* FeNb₇Li₁₂Na₁₂O₂₈ (P1, triclinic), neutral vacancy on the O sublattice, oxygen-rich environment: ML-r²SCAN formation energy E_f 5.8 eV
* Ga₂PtIrLa (P4/nmm, tetragonal), neutral vacancy on the La sublattice, lanthanum-rich environment: ML-r²SCAN formation energy E_f 4.6 eV
* TiMnPd14 (P42/m), neutral Pd vacancy, Pd-rich: ML-r²SCAN formation energy E_f 1.2 eV
* ZnMgSr₂As₂Se (P2/m, monoclinic), neutral vacancy on the Se sublattice, selenium-rich environment: ML-r²SCAN formation energy E_f 5.2 eV